Estimated by a model fitted to DFT

Within ML-predicted HSE06, vanadium diffusing interstitially in tetragonal ZrSiO₄ in I4₁/amd (zircon-type, neutral) is found to have a migration barrier of 0.73 eV.

Within ML-r2SCAN, iron diffusing interstitially in hexagonal Si₃N₄ in P6₃/m (β-phase, +2 charge state) is found to have a migration barrier of 0.34 eV.

Silver diffusing interstitially in cubic scandium oxide (Sc₂O₃) in Ia3̄ (bixbyite, +2 charge state) was studied in surrogate HSE06, where its migration barrier equals 1.5 eV.

Within ML-r2SCAN, Zr migration by the vacancy mechanism in SiC in F-43m (3C, on Si's site, paired with a vacancy of Si, charge 0) is found to have a migration barrier of 5.42 eV.

Within ML-r2SCAN, magnesium diffusing interstitially in cubic Si in Fd3̄m (diamond-cubic, neutral) is found to have a migration barrier of 1.21 eV.

Ru migration by the interstitial mechanism in WSe2 in P63/mmc (bulk 2H, charge +2) was studied in ML-predicted HSE06, where its migration barrier equals 1.57 eV.

Sulfur diffusing interstitially in hexagonal aluminum nitride (AlN) in P6₃mc (wurtzite, +2 charge state) was studied in ML-estimated HSE06, where its migration barrier equals 1.77 eV.

Within ML-predicted HSE06, tantalum diffusing interstitially in orthorhombic yttrium fluoride (YF₃) in Pnma (orthorhombic, neutral) is found to have a migration barrier of 1.32 eV.